Machine-learning estimates for known or invented materials.

[ML-r2SCAN+rVV10] BaSrGa2Se5 [P21/c]: predicted VBM–CBM gap = 2.2 eV
[ML-r2SCAN+rVV10] triclinic PtMo₃OF₂₀ [P1]: bulk modulus = 17 GPa
[ML-DFT (PBEsol)] tetragonal Ni₂In₂Ti₁₂N₁₁(100) slab [P4₂/mcm]: electron work function = 3.5 eV
[ML-DFT (r2SCAN)] orthorhombic Au₃SnGa₄In₆Ca₃ [Pmma]: bare plasma frequency ω_pl = 4.0 eV